Surrogate-model predictions

Crystal & Space group & System & Functional & Remark & Result \\
\hline
3C-SiC & F$\bar{4}$3m, No. 216 & $\mathrm{v_{Si}}$-mediated $\mathrm{Sn_{Si}}$ diffusion, q = 0 & ML-estimated HSE & - & migration barrier 6.03 eV \\
polar orthorhombic HfO$_2$ & Pca2$_1$, No. 29 & $\mathrm{Co_{i}}$ diffusion, q = +2 & estimated HSE & - & migration barrier 2.84 eV \\
aluminum nitride AlN & - & lithium-iron pair ($\mathrm{Li_{Al}}$–$\mathrm{Fe_{Al}}$) & estimated HSE & shallow levels aren't counted & (2−/3−) charge transition level above the VBM 4.64 eV \\